MgZrTe3 [R-3] was studied in ML-r2SCAN+rVV10, where its effective mass of a hole (m*h) equals 0.42 m_e.
Cs2KLaF6 [P21/c] was studied in ML-DFT-r2SCAN, where its effective mass of a hole (m*h) equals 14.9 m_e.
In4SnSe4 [Pa-3] was studied in ML-DFT-r2SCAN, where its effective mass of a hole (m*h) equals 1.17 m_e.
Within ML-r2SCAN+rVV10, Rb2SrCd2S4 [C2/m] is found to have an effective mass of a hole (m*h) of 1.38 m_e.
Mg8B12S9N4 [P-1] was studied in ML-r2SCAN+rVV10, where its effective mass of a hole (m*h) equals 1.89 m_e.
LiMg7V15PO32 [P1] was studied in ML-r2SCAN+U, where its effective mass of a hole (m*h) equals 13.6 m_e.
C14H28MnN6O4S2 [P-1] was studied in ML-r2SCAN+rVV10, where its effective mass of a hole (m*h) equals 21.3 m_e.
Within ML-r2SCAN+rVV10, CsKAgSeCl [Cmc21] is found to have an effective mass of a hole (m*h) of 0.89 m_e.
C18H15AgN4O4 [P-1] was studied in ML-r2SCAN+rVV10, where its effective mass of a hole (m*h) equals 10.2 m_e.
S8H12F4 [P21/c] was studied in ML-r2SCAN+rVV10, where its effective mass of a hole (m*h) equals 2.60 m_e.
Within ML-DFT-r2SCAN, Na3WO3F3 [R3] is found to have an effective mass of a hole (m*h) of 17.3 m_e.
La5Co11O24 [P1] was studied in ML-DFT-r2SCAN, where its effective mass of a hole (m*h) equals 12.1 m_e.